Estimated by a model fitted to DFT

ML-r2SCAN+rVV10 gives a Ti (0001) (P6_3/mmc)/ZnCN2 (100) (I-42d) stack (remark: this method failed a lab check: work of separation) a W_sep of 2.55 J/m^2.